Predictions of a model fitted to DFT for known or invented materials (not simulated directly):

LaNbGe3 (P63/mmc) by ML-r2SCAN meta-GGA -> shear modulus 68 GPa
Y2WO6 (I41/a) by ML-r2SCAN meta-GGA -> shear modulus 61 GPa